rhombohedral V3Ca5N8 (R-3m)
functional: ML-DFT (r2SCAN)
plasma frequency: 1.37 eV

Ir4Pt (R-3m)
functional: ML-DFT (r2SCAN)
plasma frequency: 8.72 eV

ZrGa5 (Immm)
functional: ML-DFT (r2SCAN)
plasma frequency: 5.53 eV

Sc3GeS4 (R-3m)
functional: ML-DFT (r2SCAN)
plasma energy in r2SCAN: 2.91 eV